| Crystal | Space group | Case | Method | Remark | Result |
|---|---|---|---|---|---|
| Sr<sub>2</sub>Hf<sub>3</sub>O<sub>8</sub> | C2/m, No. 12 | - | ML-r2SCAN | - | Debye temperature from the mean phonon frequency 621 K |
| Ca<sub>3</sub>HfC<sub>2</sub>N<sub>6</sub> | P2<sub>1</sub>/c, No. 14 | calculated at 300 K | ML-r2SCAN | - | c-axis lattice thermal conductivity 2.09 W m⁻¹ K⁻¹ |
| Ra3Ga3NbGe2O14 | P321 | at 300 K | ML-r2SCAN | - | volumetric heat capacity at constant volume 2.13 MJ/(m³ K) |
| Nb<sub>5</sub>Ru<sub>2</sub>Al | I4/mmm, No. 139 | - | ML-r2SCAN | - | ρλ along the worst axis 19.1 ×10⁻¹⁶ Ω m² |
| Na<sub>2</sub>AlF<sub>5</sub> | Cmcm, No. 63 | - | ML-r2SCAN | - | E(VB) − E(VB−1) 0.005 eV |
| PrRh2La2 | No. 139 | - | ML-r2SCAN | - | specific heat capacity at constant volume c<sub>V</sub> (T = 298 K) 0.198 J/g·K |
| MnTi<sub>2</sub>O<sub>6</sub> | C2/m, No. 12 | - | ML-r²SCAN+U+rVV10 | - | net magnetization 0.003 T |
| Y4Al2Ga7CoPd8 | Immm | - | ML-r2SCAN | - | plasmonic figure of merit −ε′/ε″ at 633 nm 0.53 |
| Sr2BiRuO6 | Cmce | - | ML-r2SCAN | - | pressure coefficient of the band gap dE_g/dP -26 meV/GPa |
| AgZn/Ga<sub>2</sub>AsSb(110) Schottky contact | - | - | ML-r²SCAN with HSE06 band edges | this method failed a lab check | Φ<sub>Bp</sub> 0.16 eV |
| Mn2Sc | I4/mmm | - | ML-r2SCAN | - | cell volume per atom 17.1 Å^3/atom |
| Sr<sub>8</sub>Ga<sub>7</sub> | P2<sub>1</sub>3, No. 198 | - | ML-r2SCAN | - | modulus of elasticity in tension 48.7 GPa |
| C<sub>17</sub>H<sub>14</sub>ClMoO | P2<sub>1</sub>, No. 4 | - | ML-r²SCAN+rVV10 | - | E(VB) − E(VB−1) 0.001 eV |
| Ba<sub>2</sub>Bi<sub>2</sub>O<sub>5</sub> | P2<sub>1</sub>/c, No. 14 | - | ML-r2SCAN | - | e⁻ polaron binding energy 114 meV |
| TaNi<sub>3</sub>GeO<sub>8</sub> | P-1, No. 2 | - | ML-r2SCAN | - | predicted hydrostatic deformation potential of the gap (dE_g/dlnV) -0.21 eV |
| Y<sub>4</sub>PdCo | P2/m, No. 10 | - | ML-r²SCAN+rVV10 | probably metallic, and in good metals electrons carry most of the heat | minimal lattice thermal conductivity (k<sub>min</sub>) 0.500 W m⁻¹ K⁻¹ |
| LiY(SN2)2 | Pbcn | - | ML-r²SCAN + spin-orbit coupling | - | spin-splitting energy ΔE (VB) 0.00 meV |
| Li2UI4Br2 | P-1 | - | ML-r²SCAN+U shifted to the HSE06 gap | - | refractive index at a wavelength of 589 nm 2.01 |
| BaIr4In2Sn4 | I-42m | - | ML-r2SCAN | - | electron effective mass along c 0.76 mₑ |
| P63/mmc MgMoN2(10-10) on C2/c ZrMo2O8(001) | - | - | ML-r²SCAN+rVV10 | - | interface dipole potential step ΔV -1.43 eV |
| Ru<sub>2</sub>TiIn | Fm-3m, No. 225 | - | ML-r2SCAN | probably metallic, and in good metals electrons carry most of the heat | minimal lattice thermal conductivity (k<sub>min</sub>) 1.03 W m⁻¹ K⁻¹ |
| Li2PbCeS4 | P2/m | - | ML-r²SCAN + spin-orbit coupling | - | r2SCAN band gap with spin-orbit coupling 0.27 eV |
| SrPdCu<sub>2</sub>Ga<sub>4</sub> | R-3m, No. 166 | - | ML-r2SCAN | - | cell volume per atom 18.1 Å^3/atom |
| Pr<sub>3</sub>In<sub>3</sub>Ge<sub>4</sub>Ru<sub>2</sub> | Pnma, No. 62 | - | ML-r2SCAN | - | second-order elastic constant C<sub>12</sub> 58 GPa |